Estimates, from a fitted model

compound | ML-estimated Debye θ [kelvin]
As3 Ir5 Sr1 259
Nb2 S13 Se4 197
Ni1 Sc2 Ti1 330
B2 Cs2 Se7 135
Nb1 Pb1 S2 188